ML-r2SCAN+rVV10 predicts that Ba8Mg2Cd3Bi6Sb3 in Cmc2_1, no. 36 has a shear modulus of 19.0 GPa.